Machine-learning estimates, not calculations

| Formula | Theory | Remark | W_sep [J/m^2] |
|---|---|---|---|
| P63/mmc Re(0001)/C2/m CuNbO3(021) interface | ML-estimated r2SCAN+rVV10 | this method failed a lab check: work of separation | 1.49 |
| Fm-3m Ir2P(110) on Im-3m W(110) | ML-estimated r2SCAN+rVV10 | - | 5.27 |
| Pmmn RuB2(110)/P63/mmc Mg(10-11) interface | ML-estimated r2SCAN+rVV10 | - | 2.61 |
| P-421c Pd4Se(100) on Cm InGa3N4(010) [wurtzite (11-20)] | ML-estimated r2SCAN+rVV10 | this method failed a lab check: work of separation | 2.59 |